Neural-network predictions for real and hypothetical materials

According to ML-DFT (r2SCAN), Nb8 Rh1 Ti2 (C2/m) has a shear modulus of 40.7 GPa.